At the ML-r2SCAN level, Mo4NbSiSn2 (P-3m1) shows a predicted energy band gap of 0.00 eV.

At the ML-r2SCAN level, CsH5P2O6 (C2/c, #15) shows a predicted energy band gap of 6.80 eV.

At the ML-r2SCAN level, LaNb6CoC4 (P1) shows a predicted energy band gap of 0.00 eV.

According to ML-r²SCAN+U, La4Zn3FeO12 (P-31m) has a predicted energy band gap of 0.00 eV.

According to ML-PBEsol, V7Cu6 (R-3m, #166) has a predicted energy band gap of 0.00 eV.

According to ML-r2SCAN, Sr2ZrPdO6 (I4/m, #87) has a predicted energy band gap of 1.59 eV.

According to ML-optB86b-vdW, Sc4IrCu3 (P4/mmm, #123) has a predicted energy band gap of 0.00 eV.

At the ML-r2SCAN level, Cs2CrPaO6 (Fm-3m, #225) shows a predicted energy band gap of 0.00 eV.

According to ML-r2SCAN, Sc2TiPt3 (Immm, #71) has a predicted energy band gap of 0.00 eV.

At the ML-r2SCAN level, BaCa2TeO6 (R-3, #148) shows a predicted energy band gap of 4.10 eV.

According to ML-r²SCAN+rVV10, Ba2BeIn2Sb4 (C2/m, #12) has a predicted energy band gap of 0.00 eV.

According to ML-r²SCAN+U, AlSi15O32 (Fmmm, #69) has a predicted energy band gap of 0.00 eV.

According to ML-r2SCAN, VNi12Ge3 (P4/mmm) has a predicted energy band gap of 0.00 eV.

According to ML-r2SCAN, Mg3CdPb2 (Cmcm, #63) has a predicted energy band gap of 0.00 eV.

According to ML-r2SCAN, ZrTi2S (Cmcm, #63) has a predicted energy band gap of 0.00 eV.

At the ML-r2SCAN level, La3Mg2Pt4 (C2/m, #12) shows a predicted energy band gap of 0.00 eV.